| Compound | Symmetry | System | Method | Remark | Result |
|---|---|---|---|---|---|
| HfTa₂C₃ | Immm | - | ML-DFT-r2SCAN | - | intrinsic resistivity at 300 K 18.0 uOhm cm |
| Ga₈Ge₂₈Se₆₄ glass | - | - | ML-r²SCAN+D3 | a learned potential made the glass | energy of formation -0.26 eV atom⁻¹ |
| CaC₂O₄ | Pmna | Cl replacing O (ClO) | ML-r²SCAN with HSE06 band edges | further charges may be stable | donor level (0/1+) above Ev 2.69 eV |
| Zn₀.₅Cd₀.₅S₀.₈₁₂₅Te₀.₁₈₇₅/Si₀.₁₅₆₂₅Ge₀.₈₄₃₇₅ heterojunction grown on Si(110) | - | - | ML-HSE06+SOC | this method failed a lab check | band offset CBM(Si₀.₁₅₆₂₅Ge₀.₈₄₃₇₅) − CBM(Zn₀.₅Cd₀.₅S₀.₈₁₂₅Te₀.₁₈₇₅) 0.17 eV |
| ordered Si₀.₁₂₅Ge₀.₈₇₅I₂Br₀.₈₇₅Cl₀.₁₂₅ | R3m | - | ML-r²SCAN and r²SCAN+rVV10 | - | electronic contribution to the dielectric constant 5.03 |
| Fe₆GaSi (213̄1) | R3̄m | - | an ML model of the study of adsorption in HSE06 (starting from r²SCAN's structures) | - | CO adsorption energy (HSE06) -1.91 eV |
| LiLaO₂ | Pna2₁ | - | ML-DFT-r2SCAN | - | electronic contribution to the dielectric constant 3.77 |
| TiYZrMgOxNy glass (Ti:Y:Zr:Mg = 66:15:13:6, O:N = 70:30) | - | - | ML-r²SCAN with HSE06's shift | a learned potential made the glass; this method failed a lab check | predicted optical gap E_opt from Tauc extrapolation 3.28 eV |
| MnCo2Cu3Ru4Pt2 | P4/mmm | - | ML-DFT-PBEsol | - | intrinsic resistivity at 300 K 22.2 uOhm cm |
| Li₂SrGeS₄ | I4̄2m | - | ML-r²SCAN, averaged at 300 K, over all directions | - | average hole effective mass 0.95 mₑ |
| VRu₃Pt₈Au₄ | R3̄m | - | ML-DFT-r2SCAN | - | ħω_p 4.35 eV |
| Ac₃Ag₃Bi₄ | I4̄3d | - | ML-r²SCAN, quasi-harmonic to first order | - | mean linear thermal expansion coefficient at room temperature from r2SCAN 16.0 ×10⁻⁶ K⁻¹ |